Estimates from a network trained on simulations (not calculations)

Calculations on the (201) surface of YOBr (space group P4/nmm) with ML-r2SCAN+D4 yield a γ$_{surf}$ of 0.67 J/m^2. With ML-r2SCAN+U, we obtain for AmVSb$_2$O$_9$ (space group P2$_1$/m) a predicted electronic band gap of 0.78 eV. Calculations on the (110) surface of MgZrAg2 (space group Fm-3m) with ML-DFT-r2SCAN yield a γ$_{surf}$ of 1.35 J/m^2. With ML-DFT-r2SCAN, we obtain for Zr18In5Mo3Au10 (space group P4/mmm) a plasma energy ħω_p of 2.74 eV. With ML-r2SCAN+U, we obtain for RbBaCe$_2$(CO$_3$)$_4$F (space group P6$_3$/mmc) a bulk elastic modulus of 72 GPa. Calculations on Si0.6875Ge0.3125/Al0.5Ga0.5As0.75Sb0.25 on In0.25Al0.75As(001) with ML-HSE06 + SOC (remark: this method failed a lab check) yield a valence-band offset (first layer minus the second layer) of 0.15 eV. Calculations on Ce(001) on SiO2(111) (α-cristobalite structure) with ML-r2SCAN+rVV10 (remark: this method failed a lab check) yield a work of separation of 1.54 J/m^2. Calculations on orthorhombic YF$_3$(010) with a cubic LaZn(100) overlayer with ML-r2SCAN+rVV10 with HSE06 band edges (remark: this method failed a lab check) yield a Schottky barrier height for electrons of 2.48 eV. Calculations on amorphous As-S-Ga (45 at.% S and 10 at.% Ga, balance As) with ML-r2SCAN+D3 (remark: a learned potential made the glass) yield an energy of formation (E$_{form}$) of -0.16 eV per atom. With ML-DFT-r2SCAN, we obtain for aluminum arsenide (Al$_2$As$_3$) (space group P$\bar{3}$) a predicted electronic band gap of 0.23 eV. Calculations on V$_\text{C}^{0}$ in C$_{10}$H$_{10}$N$_4$O (space group P$\bar{1}$) (C-rich regime) with ML-DFT-r2SCAN yield a defect formation enthalpy ΔH$_f$ of 0.25 eV. With ML-DFT-r2SCAN, we obtain for Co2AlB2 (space group I41/amd) a plasma energy ħω_p of 3.07 eV. Calculations on a (10$\bar{1}$1) slab of strontium gadolinium indium sulfide (Sr$_3$GdInS$_6$) (space group R$\bar{3}$c) (from the bulk band edges) with ML-DFT-HSE06 yield an ionisation energy of 6.26 eV. With ML-DFT-r2SCAN, we obtain for thulium copper nickel germanide (Tm$_6$Cu$_8$Ni$_9$Ge$_{11}$) (space group Fm$\bar{3}$m) a ρ(300 K) of 36.0 μΩ·cm. Calculations on Ti$_5$Nb$_8$In$_2$Mo$_3$N (space group R$\bar{3}$m) with ML-DFT-r2SCAN yield a ρ(300 K) of 107 μΩ·cm. With ML-r2SCAN with HSE06 band edges, we obtain for O$_\text{i}$ in Zn$_3$O(SO$_4$)$_2$ (space group C2/c) (Δμ at the growth limit of lowest defect ΔH$_f$) (remark: further charges may be stable) a defect formation energy E^f for a mid-gap Fermi level of 3.11 eV. Calculations on I4/mcm CuAl2(110) on I4/mcm CuAl2(101) with ML-r2SCAN+rVV10 (remark: this method failed a lab check) yield a work of separation of 2.42 J/m^2. Calculations on N on O's site in Ag2Mo2O7 (space group P-1) with ML-DFT-HSE06 (remark: further charges may be stable) yield a (0/-) acceptor level above the valence band of 0.93 eV. Calculations on a (151) slab of Ni-Cu-Cd-Zn compound Ni$_3$CuCd$_4$Zn$_4$ (space group Amm2) with ML-r2SCAN+rVV10 yield a γ$_{surf}$ of 1.33 J/m^2. With ML-DFT-HSE06, we obtain for titanium germanide (TiGe$_{53}$) (space group F$\bar{4}$3m) a predicted electronic band gap of 0.72 eV. With ML-DFT-r2SCAN, we obtain for Cs$_2$RbFe(CAs)$_6$ (110) (space group P2$_1$/c) (from the bulk band edges) an ionisation energy of 4.48 eV. With ML-DFT-r2SCAN, we obtain for Ni3Sn4 on In2AsP(110) an interface energy E$_{int}$ of 0.79 J/m^2. With an ML model of a dielectric-dependent hybrid + SOC, we obtain for β-AlIn0.25Ga0.75O3/β-AlGaO3 on β-Ga2O3(−201) (remark: this method failed a lab check) a conduction-band offset (second layer minus the first layer) of 0.18 eV. Calculations on the 1L BiOBr/Td-MoTe$_2$ interface with ML-r2SCAN+rVV10 yield an energy per unit area to separate the interface into unrelaxed slabs of 0.21 J/m^2.